Machine-learning estimates, not calculations

{"compound": "tetragonal SrNb4O6(001)/hexagonal Co(0001) junction", "method": "surrogate r2SCAN+rVV10", "work of separation [J/m²]": 1.6}
{"compound": "Fm-3m LuS(100) on R-3c LaCuO3(11-20)", "method": "surrogate r2SCAN+rVV10", "work of separation [J/m²]": 5.1}
{"compound": "cubic HfB12(100)/CrB-type TaB(010) junction", "method": "surrogate r2SCAN+rVV10", "work of separation [J/m²]": 5.2}
{"compound": "hexagonal PdTe(10-10)/ZrSi2-type HfGe2(021) junction", "method": "surrogate r2SCAN+rVV10", "work of separation [J/m²]": 1.4}
{"compound": "P6222 NbSi2(0001) on F-43m NbRuSb(110)", "method": "surrogate r2SCAN+rVV10", "remark": "this method failed a lab check: work of separation", "work of separation [J/m²]": 3.3}
{"compound": "fcc Rh(100)/CsCl-type ThTe(110) junction", "method": "surrogate r2SCAN+rVV10", "work of separation [J/m²]": 4}
{"compound": "orthorhombic BaB2Se6(001)/cubic Rb2S(110) junction", "method": "surrogate r2SCAN+rVV10", "work of separation [J/m²]": 0.3}
{"compound": "lithium niobate-structured LiTaO3(10−10) covered by Zr(0001)", "method": "surrogate r2SCAN+rVV10", "remark": "this method failed a lab check: a work of adhesion's change between two substrates", "work of separation [J/m²]": 2.3}